formula  space group  functional  result
TiCa2Rh  F-43m  ML-r²SCAN  g(EF) 0.9 per eV per atom
Cs4Cu3F10  C2  ML-r²SCAN  C11 53 GPa
V6PtSb  Pm-3  ML-r²SCAN  solar absorptance αs (opaque) 36 %
C14H14CdI4O4  Iba2  ML-r2SCAN+rVV10  density-of-states mass of conduction electrons 6 m_e
CdAl2SiP4  C2/m  ML-r²SCAN  hole Fröhlich coupling constant 0.4
junction between AlAs0.5625Sb0.4375 and Zn0.375Cd0.625S grown on AlP(001)  -  ML-HSE06 + SOC  predicted band gap of Zn0.375Cd0.625S 2.4 eV
Y2Te  I4/mmm  ML-r2SCAN+rVV10  mass per unit volume 6.0 g cm⁻³
HfPoGe2O7  C2  ML-r²SCAN  E(VB) − E(VB−1) 1.26 eV
Sc2HfCu3Ge3  Amm2  ML-r²SCAN  predicted band gap with SOC 0.0 eV
Ni2SnS6  C2/m  ML-r2SCAN+rVV10 shifted to the HSE06 gap  limiting efficiency of a 0.5-micrometre-thick solar cell based on the direct absorption spectrum 21 %
Zr2SnPtAs2  P-4m2  ML-r²SCAN  CIE L* 74
Y8Ge3AsTe3  R-3m  ML-r2SCAN+rVV10  R at λ = 633 nm 39 %